These calculated values have been blurred a little, so none is exact

When a Cu interstitial complexed with an In substitutional on Hf in m-HfO₂ is calculated with approximate hybrid DFT (HSE06) (remark: the host may rearrange around In_Hf–Cu_i(-2); the host may rearrange around In_Hf–Cu_i(-3); some electrons of In_Hf–Cu_i(-3) may be the host's own; a lower state of In_Hf–Cu_i(-3) may be missing), the (3-/2-) triple acceptor level above the valence band is 5.62 eV. We ran approximate hybrid DFT (HSE06) on As on N's site next to P on N's site in wurtzite GaN in P63mc and found that its binding energy of the complex for neutral defects (positive means attraction) is -0.46 eV. We ran approximate hybrid DFT (HSE06) on an As substitutional on Si complexed with an Al substitutional on Si in 4H-SiC and found that its binding energy of the complex for neutral defects (positive means attraction) is 3.72 eV. When a S substitutional on O complexed with a Li substitutional on Ga in beta-Ga₂O₃ is calculated with approximate hybrid DFT (HSE06), the binding energy of the complex for (Li_Ga-S_O)[2-] formed from Li_Ga[2-] + S_O[0] (positive means attraction) is 0.61 eV.